Estimates for ideal, clean interfaces

| formula | theory | remark | separation work [J/m^2] |
|---|---|---|---|
| α-Pt2Si(100) grown on orthorhombic NiSi(111) | estimated r2SCAN+rVV10 | - | 3.06 |
| Im-3m W(110) on Pm-3m MgPd(110) | estimated r2SCAN+rVV10 | - | 4.02 |
| orthorhombic CaTi2O4(010) grown on D0a TaNi3(100) | estimated r2SCAN+rVV10 | - | 2.65 |
| ε-GaSe(0001) grown on trigonal BaMg2As2(0001) | estimated r2SCAN+rVV10 | - | 0.33 |
| orthorhombic Y3Ge5(001) grown on cubic ScAl3(100) | estimated r2SCAN+rVV10 | - | 2.59 |
| cubic Mo3Si(110) grown on C15 NdMg2(110) | estimated r2SCAN+rVV10 | - | 3.32 |
| tetragonal Ir3Si(001) grown on tetragonal Y2BiO2(101) | estimated r2SCAN+rVV10 | - | 2.27 |
| hexagonal Zr5Al3C(10-10) grown on orthorhombic antiperovskite Sr3SiO(100) | estimated r2SCAN+rVV10 | this method failed a lab check: work of separation | 1.21 |